{"compound": "triclinic La3Y2MnH4Se7", "space_group": "P1", "method": "ML-r2SCAN", "combined IR intensity of all vibrational modes [km/mol]": 13152}
{"compound": "triclinic Cu4O(PO4)2", "space_group": "P-1", "method": "ML-r²SCAN and HSE06", "combined IR intensity of all vibrational modes [km/mol]": 10519}
{"compound": "tetragonal Mg4CdSe5", "space_group": "I-4m2", "method": "ML-r2SCAN", "combined IR intensity of all vibrational modes [km/mol]": 2540}
{"compound": "Sm6In2GeS14", "space_group": "P3", "method": "ML-r2SCAN", "combined IR intensity of all vibrational modes [km/mol]": 11161}
{"compound": "rhombohedral Na3SmBr6", "space_group": "R-3", "method": "ML-r²SCAN+rVV10 and r²SCAN", "combined IR intensity of all vibrational modes [km/mol]": 1138}
{"compound": "orthorhombic Pb(AsO4)F", "space_group": "Pnma", "method": "ML-r2SCAN", "combined IR intensity of all vibrational modes [km/mol]": 4248}
{"compound": "triclinic K2TiZn3Cd3O15", "space_group": "P-1", "method": "ML-r2SCAN", "combined IR intensity of all vibrational modes [km/mol]": 7032}
{"compound": "RhNb8Mo3O32", "space_group": "P1", "method": "ML-r2SCAN", "combined IR intensity of all vibrational modes [km/mol]": 48618}
{"compound": "PtHfO4", "space_group": "I41md", "method": "ML-r2SCAN", "combined IR intensity of all vibrational modes [km/mol]": 5330}
{"compound": "monoclinic Ag2CdGeTe2Se2", "space_group": "C2", "method": "ML-r²SCAN+rVV10 and r²SCAN", "combined IR intensity of all vibrational modes [km/mol]": 990}
{"compound": "orthorhombic Mg3TeS2", "space_group": "Fdd2", "method": "ML-r²SCAN+rVV10 and r²SCAN", "combined IR intensity of all vibrational modes [km/mol]": 2247}
{"compound": "tetragonal NaLaIn4I8", "space_group": "I-4", "method": "ML-r2SCAN", "combined IR intensity of all vibrational modes [km/mol]": 1916}